{"compound": "terbium diselenide", "space_group": "P2₁/c", "system": "Se vacancy hopping, ion charge: -2, path: the easiest", "method": "ML-r2SCAN+rVV10 on a learned potential's paths", "diffusion barrier [eV]": 0.9}
{"compound": "NdMg₂SbO₆", "space_group": "R3̄", "system": "Mg vacancy hopping, ion charge: 1, path: the easiest", "method": "ML-HSE06 on a learned potential's paths", "diffusion barrier [eV]": 2.0}
{"compound": "Sr4Mo4O11", "space_group": "Pba2", "system": "Mo migration by the vacancy mechanism, charge: -1, path: the easiest", "method": "ML-HSE06 on a learned potential's paths", "diffusion barrier [eV]": 2.3}
{"compound": "lanthanum manganese oxide", "space_group": "P2₁/c", "system": "migration of the O interstitial, ion charge: -2, path: the easiest", "method": "ML-r2SCAN+U on a learned potential's paths", "diffusion barrier [eV]": 0.7}